Machine-learning estimates, not calculations

Crystal, Theory, Remark, Result
Fm-3m Au(110) on Fm-3m Pd(110), surrogate r2SCAN+rVV10, -, separation work 3.07 J/m2
F-43m ZnTe(111)B on P-3m1 CaCd2P2(0001), surrogate r2SCAN+rVV10, -, separation work 0.63 J/m2
Fm-3m SnTe(110) on Fd-3m La2Hf2O7(110), surrogate r2SCAN+rVV10, -, separation work 0.48 J/m2
tetragonal VNi3(001)/monoclinic ScNbO4(11-1) stack, surrogate r2SCAN+rVV10, this method failed a lab check: work of separation, separation work 2.26 J/m2
cubic TaN(100)/cubic ScN(100) stack, surrogate r2SCAN+rVV10, this method failed a lab check: work of separation, separation work 4.06 J/m2
P4/mmm FePt(101) on Pm-3m YMg(100), surrogate r2SCAN+rVV10, -, separation work 3.39 J/m2
cubic CoSi2(110)/CsCl-type TmTl(111) stack, surrogate r2SCAN+rVV10, -, separation work 2.6 J/m2
β-Mn-type Mo3Al2C(100)/trigonal Zr5Te6(11-20) stack, surrogate r2SCAN+rVV10, -, separation work 3.22 J/m2
bcc Mo(110)/D03 Fe3Si(100) stack, surrogate r2SCAN+rVV10, -, separation work 4.87 J/m2
cubic ScPd3(100)/tetragonal Ta2B(001) stack, surrogate r2SCAN+rVV10, -, separation work 4.84 J/m2
tetragonal Nb5Si3(110)/tetragonal Ir3Si(001) stack, surrogate r2SCAN+rVV10, -, separation work 5.11 J/m2
rhombohedral Sb(0001)/cubic SrO(100) stack, surrogate r2SCAN+rVV10, this method failed a lab check: work of separation, separation work 0.38 J/m2
fcc Ag(100)/orthorhombic Sc2Se3(001) stack, surrogate r2SCAN+rVV10, this method failed a lab check: work of separation, separation work 0.89 J/m2
orthorhombic PtGe2(010)/cubic LaNi2(100) stack, surrogate r2SCAN+rVV10, -, separation work 2.7 J/m2
hexagonal C(0001)/monoclinic TaSb2(001) stack, surrogate r2SCAN+rVV10, -, separation work 0.69 J/m2
tetragonal Cu2CdSiTe4(103)/rhombohedral NaScO2(10-11) stack, surrogate r2SCAN+rVV10, -, separation work 1.07 J/m2
cubic C(110)/orthorhombic Si2N2O(110) stack, surrogate r2SCAN+rVV10, -, separation work 2.68 J/m2
R3m NiS(11-20) on I4/mcm Hf2Ge(112), surrogate r2SCAN+rVV10, -, separation work 3.77 J/m2
Cd(0001) on Al2O3(0001) (corundum structure), surrogate r2SCAN+rVV10, this method failed a lab check: a work of adhesion's change between two substrates, ideal work of separation (W_sep) 0.63 J/m2
Pmmn RuB2(110) on Pnma Cr3C2(001), surrogate r2SCAN+rVV10, -, separation work 4.67 J/m2
Ca(111) on Mo-ended MoB2(0001) (rhombohedral MoB2 structure), surrogate r2SCAN+rVV10, "this method has passed no lab check, and failed one on pairs that react", ideal work of separation (W_sep) 2.23 J/m2
orthorhombic ScGe(010)/hexagonal Be(0001) stack, surrogate r2SCAN+rVV10, -, separation work 2.24 J/m2
P63mc PbI2(0001) [4H polytype] on I4122 CdAs2(110), surrogate r2SCAN+rVV10, -, separation work 0.36 J/m2
orthorhombic IrSi(010)/AlB2-type YSi2(10-11) stack, surrogate r2SCAN+rVV10, -, separation work 2.76 J/m2